Surrogate-model predictions for known or invented materials:

With ML-r2SCAN+rVV10 with HSE06 band edges, we obtain for LiF(100) (Fm-3m) on top of InGaSb2(100) (P-4m2) [zincblende (110)] an E_v(LiF) - E_v(InGaSb2) of -5.35 eV.
Calculations on GaPSeS3 (P1) with ML-r²SCAN yield a high-frequency dielectric constant of 5.56.
With ML-r²SCAN, we obtain for amorphous Si68H16C16 at 1.908 g/cm³ (remark: a learned potential made the glass) an ε(0) of 12.6.
Calculations on Pd7InSb2 (I4/mmm) with ML-r²SCAN yield an ω_p of 4.79 eV.
Calculations on BiNbO4 (I41/a) with ML-r²SCAN yield a high-frequency dielectric constant of 5.76.
Calculations on the GaAs(110)/Y5Si3 interface with ML-r²SCAN yield an interfacial energy of -1.02 J/m2.
Calculations on Fe14Ni5Ge10 (Amm2) with ML-r²SCAN yield an electrical resistivity at 300 K of 74 uOhm cm.
With ML-r2SCAN+rVV10, we obtain for amorphous Te39Ga5Se56 (remark: a learned potential made the glass) an E_form of 0.00 eV per atom.
With ML-r²SCAN, we obtain for glassy Si–Y–Ti–O–N (23.2 at.% Si, 11 at.% Y, 3.8 at.% Ti, 44.6 at.% O and 17.3 at.% N) (remark: a learned potential made the glass) an E_form of -2.63 eV per atom.
With ML-r²SCAN, we obtain for Cr at infinite dilution in Mn (Fm-3m) a solution energy relative to the elemental solute of -0.09 eV.
Calculations on Na2Al2SiS6 (Cc) with ML-HSE06 yield a heat of formation of -1.20 eV per atom.
With ML-r²SCAN, we obtain for W at infinite dilution in Al (Fm-3m) a solution energy relative to the elemental solute of -0.13 eV.
Calculations on a (011) slab of Ca2Mg5 (Ibam) with ML-r²SCAN yield a surface energy σ of 0.69 J/m2.
With ML-r²SCAN, we obtain for Ag3ZrF7 (Cm) a high-frequency dielectric constant of 2.95.
Calculations on Td-MoTe2/WSi2N4 monolayer with ML-r2SCAN+rVV10 with HSE06 band edges (remark: this method failed a lab check) yield an n-type SBH of 1.68 eV.
With ML-r2SCAN+rVV10, we obtain for glassy Sn–In–Zn–O (25.4 at.% Sn, 6.4 at.% In, 3.9 at.% Zn and 64.3 at.% O) (remark: a learned potential made the glass) an E_form of -1.74 eV per atom.